Values estimated by a neural network for materials that may not exist.

When tetragonal HgLi2S2 [I4/mmm] is calculated with ML-r2SCAN shifted to the HSE06 gap, the E_onset (direct absorption, α = 1/μm) is 3.29 eV.
When a substitutional Si impurity at the Al site (Si(Al)) in monoclinic Al3GaN4 [Pm] (growth conditions most conducive to defect formation) is calculated with ML-r2SCAN with HSE06 band edges (remark: further charges may be stable), the formation energy E_f of the defect with charge 0 for a Fermi level at the top of the valence band is 2.15 eV.
When a substitutional As impurity at the Sb site (As(Sb)) in cubic TiZrSb [F-43m] is calculated with ML-r2SCAN with HSE06 band edges (remark: further charges may be stable), the (-1/0) defect level below the bottom of the conduction band is 0.07 eV.
When monoclinic GaSr2S3 [C2/m] is calculated with ML-r2SCAN+rVV10, the D_calc is 3.59 g/cc.
We ran ML-DFT-r2SCAN on cubic Bi4CuS8 [F-43m] and found that its reflectivity at 650 nm is 32.2 %.
When orthorhombic Pd4Y3As4 [Immm] is calculated with ML-DFT-r2SCAN, the atomization energy per atom is 4.77 eV per atom.
When Sr2Ba [Cmcm] is calculated with ML-DFT-r2SCAN, the D_calc is 2.91 g/cc.
We ran ML-r2SCAN+SOC on tetragonal TiSrN2 [P4/nmm] and found that its coefficient α of the SOC-induced valence-band spin splitting is 0.0000 eV Å.